Mg24Cs5 (I-43m), magnesium–cesium anti-site defect pair, charge: 0; ML-r2SCAN; E_f (close antisite pair) 1.14 eV
K2W3O9(SO3) (P31c), S and W on each other's sites, charge: 0; ML-r2SCAN; E_f (close antisite pair) 2.40 eV